Estimates for ideal, clean interfaces

[ML-r²SCAN+rVV10] rhombohedral Th3N4(01-15)/hexagonal CaIn2P2(0001): work of separation = 1.45 J/m²
[ML-r²SCAN+rVV10] I41/amd Mo2N(001) on P213 ZrOS(100) (remark: this method failed a lab check: work of separation): work of separation = 1.93 J/m²
[ML-r²SCAN+rVV10] orthorhombic NbB(001)/tetragonal CuGaSe2(110) (remark: this method failed a lab check: work of separation): work of separation = 1.97 J/m²
[ML-r²SCAN+rVV10] Nb(110) on MoB2(01−12) (remark: this method has passed no lab check, and failed one on pairs that react): work of separation = 5.04 J/m²
[ML-r²SCAN+rVV10] tetragonal CuGaS2(110)/rhombohedral InF3(10-14): work of separation = 1.08 J/m²
[ML-r²SCAN+rVV10] cubic C(111)/tetragonal NaMgAs(001): work of separation = 0.77 J/m²
[ML-r²SCAN+rVV10] cubic HoTe(100)/Pu2C3-type Y2C3(100): work of separation = 1.4 J/m²
[ML-r²SCAN+rVV10] cubic Mo3Si(111)/hexagonal CaAgP(0001) (remark: this method failed a lab check: work of separation): work of separation = 1.84 J/m²
[ML-r²SCAN+rVV10] cubic LaMg(110)/orthorhombic Ge2ON2(110) (remark: this method failed a lab check: work of separation): work of separation = 3.18 J/m²
[ML-r²SCAN+rVV10] cubic NiMnSb(111)/C49 ZrSi2(021): work of separation = 2.79 J/m²
[ML-r²SCAN+rVV10] R32 Ni3Se2(10-11) on R-3m PdCoO2(0001): work of separation = 2.99 J/m²
[ML-r²SCAN+rVV10] cubic ThN(100)/anti-ThCr2Si2-type Gd2BiO2(001): work of separation = 1.97 J/m²
[ML-r²SCAN+rVV10] Fm-3m Cu(100) on Pnma P2O5(100) (remark: this method failed a lab check: work of separation): work of separation = 0.37 J/m²
[ML-r²SCAN+rVV10] cubic V3Ge(111)/hexagonal CaAgP(0001) (remark: this method failed a lab check: work of separation): work of separation = 1.66 J/m²
[ML-r²SCAN+rVV10] fcc Ag(111)/cubic CsCl(110) (remark: this method failed a lab check: work of separation): work of separation = 0.39 J/m²
[ML-r²SCAN+rVV10] α-Ti3SiC2(0001)/cubic GaAs(111)A (remark: this method failed a lab check: work of separation): work of separation = 3.01 J/m²